Properties predicted by machine learning for possibly hypothetical materials:

Calculations on amorphous SiO2/HfO2 with a mixed-oxide dipole layer (75% Be, 25% P) with ML-r2SCAN (remark: a learned potential made the glass; this method failed a lab check; the HfO2 is largely crystalline) yield a ΔVt of 0.016 V.
Calculations on amorphous SiO2/HfO2 with a mixed-oxide dipole layer (75% Li, 25% Ca) with ML-r2SCAN (remark: a learned potential made the glass; this method failed a lab check; the HfO2 is largely crystalline) yield a ΔVt of -0.852 V.
With ML-r2SCAN, we obtain for amorphous SiO2/HfO2 with an oxide layer of Ta, at 3.6×10¹⁴ cations/cm² (remark: a learned potential made the glass; this method failed a lab check; the HfO2 is largely crystalline) a ΔVt of -0.220 V.
With ML-r2SCAN, we obtain for a stack with a mixed oxide of phosphorus (50%) and polonium (50%) between amorphous SiO2 and amorphous HfO2 at a coverage of 10.9×10¹⁴ cations/cm² (remark: a learned potential made the glass; this method failed a lab check; the HfO2 is largely crystalline) a ΔVt of -1.020 V.